Output of a DFT surrogate for real and hypothetical materials:

amorphous yttrium silicon aluminum oxynitride (Si/(Y+Si+Al) = 0.44, Al/(Y+Si+Al) = 0.05, N/(N+O) = 0.12) was studied in ML-HSE06 (remark: a learned potential made the glass), where its predicted gap with tail states equals 4.81 eV.

amorphous Te0.59Sb0.31As0.1 was studied in ML-HSE06 (remark: a learned potential made the glass), where its predicted E_gap (excl. tail states) equals 1.20 eV.

amorphous S0.37Ge0.36Si0.15Ga0.07Te0.05 was studied in ML-HSE06 (remark: a learned potential made the glass), where its predicted E_gap (excl. tail states) equals 1.90 eV.

Within ML-r2SCAN+D3, amorphous Se0.5S0.36Ga0.14 (remark: a learned potential made the glass) is found to have a predicted E_gap (excl. tail states) of 1.39 eV.

amorphous Te0.75Si0.14Ga0.11 was studied in ML-r2SCAN+D3 (remark: a learned potential made the glass), where its predicted E_gap (excl. tail states) equals 1.07 eV.

Within ML-r2SCAN+D3, amorphous Se0.44Te0.23As0.13Ge0.1Si0.1 (remark: a learned potential made the glass) is found to have a predicted E_gap (excl. tail states) of 1.48 eV.

amorphous Te0.56Si0.27Ge0.17 was studied in ML-r2SCAN+D3 (remark: a learned potential made the glass), where its predicted E_gap (excl. tail states) equals 1.21 eV.

amorphous Al79Si16Y5 oxide was studied in ML-r2SCAN (remark: a learned potential made the glass), where its predicted gap with tail states equals 4.29 eV.

Within ML-r2SCAN, amorphous Al76As24 oxide (remark: a learned potential made the glass) is found to have a predicted gap with tail states of 3.76 eV.

Within ML-r2SCAN+D3, amorphous Sc0.58Se0.28Si0.11Te0.03 (remark: a learned potential made the glass) is found to have a predicted E_gap (excl. tail states) of 2.46 eV.

amorphous S0.36As0.29Te0.21Ge0.14 was studied in ML-r2SCAN+D3 (remark: a learned potential made the glass), where its predicted E_gap (excl. tail states) equals 1.50 eV.

Within ML-HSE06, amorphous Se58Al22Mg20 oxide (remark: a learned potential made the glass) is found to have a predicted gap with tail states of 4.59 eV.

Within ML-r2SCAN+D3, amorphous S0.54As0.35Si0.11 (remark: a learned potential made the glass) is found to have a predicted E_gap (excl. tail states) of 2.18 eV.

Within ML-r2SCAN+D3, amorphous Ge16Si14Sb15Te25S30 (remark: a learned potential made the glass) is found to have a predicted E_gap (excl. tail states) of 1.47 eV.

Within ML-r2SCAN, amorphous Si0.53Sc0.34Ti0.13O1.83 (remark: a learned potential made the glass) is found to have a predicted gap with tail states of 3.36 eV.

Within ML-r2SCAN, amorphous silicon yttrium scandium oxynitride (Y/(Si+Y+Sc) = 0.16, Sc/(Si+Y+Sc) = 0.14, N/(N+O) = 0.3) (remark: a learned potential made the glass) is found to have a predicted gap with tail states of 3.43 eV.

amorphous Si0.56Ti0.32Al0.12O1.94 was studied in ML-HSE06 (remark: a learned potential made the glass), where its predicted gap with tail states equals 4.53 eV.

Within ML-HSE06, amorphous Ge29As11S60 (remark: a learned potential made the glass) is found to have a predicted E_gap (excl. tail states) of 2.74 eV.

Within ML-HSE06, amorphous Si$_{28.8}$Al$_{3.8}$La$_{1.7}$O$_{65.8}$ (remark: a learned potential made the glass) is found to have a predicted gap with tail states of 5.95 eV.

amorphous Si0.87Ti0.13Ox was studied in ML-r2SCAN (remark: a learned potential made the glass), where its predicted gap with tail states equals 4.00 eV.

Within ML-r2SCAN+D3, amorphous Sb0.54S0.19Te0.12Si0.08As0.07 (remark: a learned potential made the glass) is found to have a predicted E_gap (excl. tail states) of 1.14 eV.

amorphous Se0.6Si0.27Sb0.07Ge0.06 was studied in ML-HSE06 (remark: a learned potential made the glass), where its predicted E_gap (excl. tail states) equals 2.52 eV.

amorphous silicon titanium oxynitride (Ti/(Si+Ti) = 0.12, N/(N+O) = 0.14) was studied in ML-HSE06 (remark: a learned potential made the glass), where its predicted gap with tail states equals 3.56 eV.

Within ML-r2SCAN+D3, amorphous S-Al (10 at.% Al, balance S) (remark: a learned potential made the glass) is found to have a predicted E_gap (excl. tail states) of 2.19 eV.

Within ML-r2SCAN, amorphous La$_{22.6}$Mg$_{21.7}$O$_{55.7}$ (remark: a learned potential made the glass) is found to have a predicted gap with tail states of 3.62 eV.

amorphous Te0.55Ge0.25As0.1Se0.1 was studied in ML-r2SCAN+D3 (remark: a learned potential made the glass), where its predicted E_gap (excl. tail states) equals 1.02 eV.

Within ML-r2SCAN, amorphous silicon lanthanum scandium oxynitride (La/(Si+La+Sc) = 0.33, Sc/(Si+La+Sc) = 0.04, N/(N+O) = 0.39) (remark: a learned potential made the glass) is found to have a predicted gap with tail states of 3.20 eV.

Within ML-HSE06, amorphous Se0.87S0.13 (remark: a learned potential made the glass) is found to have a predicted E_gap (excl. tail states) of 2.31 eV.

Within ML-HSE06, amorphous S0.72Sb0.19Si0.09 (remark: a learned potential made the glass) is found to have a predicted E_gap (excl. tail states) of 2.39 eV.

Within ML-HSE06, amorphous germanium oxynitride (N/(N+O) = 0.4) (remark: a learned potential made the glass) is found to have a predicted gap with tail states of 3.30 eV.

amorphous As0.35Ge0.34Se0.22Ga0.09 was studied in ML-HSE06 (remark: a learned potential made the glass), where its predicted E_gap (excl. tail states) equals 1.67 eV.

amorphous As0.44Se0.37Si0.1Ga0.09 was studied in ML-r2SCAN+D3 (remark: a learned potential made the glass), where its predicted E_gap (excl. tail states) equals 1.59 eV.